| compound | space group | theory | remark | result |
|---|---|---|---|---|
| YLiSi | P2_1/m, No. 11 | ML-DFT-HSE06 | - | estimated band gap 0.00 eV |
| copper manganese tin sulfide | I-42m, No. 121 | ML-DFT-r2SCAN | - | estimated band gap 0.56 eV |
| LaGe–β-Ga2O3(100) interface | - | ML-DFT-r2SCAN | - | interface energy -3.47 J/m² |
| Eu4Fe3Ir4Ru4Rh | Pmmm | ML-DFT-HSE06 | - | estimated band gap 0.00 eV |
| Li2CoGaS4 | R-3m | ML-DFT-HSE06 | - | formation energy -0.95 eV/atom |
| Cu2MnO2 | C2/c | ML-r2SCAN+U and PBEsol+U | - | static dielectric constant 12.3 |
| crystalline Ir3WC4/a-HfO2 interface | - | ML-DFT-r2SCAN | a learned potential made the glass; this method failed a lab check | effective work function 4.55 eV |
| Ni(111) on Pd2Si(10−11) (Fe2P structure) | - | ML-r2SCAN+rVV10 | this method failed a lab check | work of separation 3.19 J/m² |